# Neural-network predictions for materials that may not exist

Hf3ZrP4 (space group P3m1) | ML-r2SCAN | E_form: -1.45 eV atom⁻¹
LaCuGe3 (space group I4/mmm) | ML-r2SCAN | E_form: -0.46 eV atom⁻¹
Cu2FeRu (space group P4/mmm) | ML-r2SCAN | E_form: 0.13 eV atom⁻¹
ScZrPtGa (space group Amm2) | ML-r2SCAN | E_form: -0.95 eV atom⁻¹
LiTaO2 (space group R3m) | ML-r2SCAN | E_form: -2.53 eV atom⁻¹
C15H14Br2O4 (space group Cm) | ML-r2SCAN+rVV10 | E_form: -0.21 eV atom⁻¹
Ca5In2 (space group P-1) | ML-HSE06 | E_form: -0.39 eV atom⁻¹
K2ZnAu4S4 (space group Ibam) | ML-r2SCAN | E_form: -0.67 eV atom⁻¹
Zr5AgSb3 (space group P63/mcm) | ML-PBEsol | E_form: -0.70 eV atom⁻¹
TiMnAl (space group Imma) | ML-r2SCAN | E_form: -0.32 eV atom⁻¹
ThRuPO (space group P4/nmm) | ML-r2SCAN | E_form: -2.31 eV atom⁻¹
CaCuCrO5 (space group P-1) | ML-r2SCAN+U | E_form: -1.96 eV atom⁻¹